We used a machine-learned model to estimate what the named method would give for every value below; these are not calculations or measurements. Some random noise has been added.

Note on the Ir (111)/Ti-terminated Ti5Si3 (10-11) boundary decorated with a sheet density of 1.1e15 hydrogen atoms per cm² (remark: not checked against measurements): relaxed film-substrate work of separation with ML-r2SCAN is about 3.3 J/m2.
For reference, the ML-r2SCAN impurity-modified work of separation for a film of Fe (110) on PdCoO2 (01-12) with chlorine at a coverage of 0.40 ML at the interface (remark: not checked against measurements) is 0.01 J/m2.
What does ML-r2SCAN give for the relaxed separation energy per unit area of Fe (110) deposited over 9.6 atoms/nm² of manganese on Zr-terminated ZrB2 (0001) (remark: not checked against measurements)? about 4.8 J/m2.
What does ML-r²SCAN+rVV10 give for the relaxed adhesion energy (work per area to split the interface, minimized over which surface keeps the impurity) of the Pd (111)/BeO (10-10) stack with phosphorus impurities at 8.5e14 cm⁻² between the layers (remark: this method failed a lab check: a work of adhesion's change between two substrates)? 0.38 J/m2.
Method: ML-r²SCAN+rVV10; property: relaxed film-substrate work of separation; structure: the Ga (010)/NaF (001) interface with nitrogen at 0.56 monolayer coverage (remark: this method failed a lab check: a work of adhesion's change between two substrates); value: about 0.4 J/m2.
The ML-r²SCAN+rVV10 result for the relaxed separation energy per unit area of an interface holding 1.3e15 atoms/cm² of chlorine between Ru (0001) and α-cristobalite-type SiO2 (101) (remark: this method failed a lab check: a work of adhesion's change between two substrates) is 0.59 J/m2.
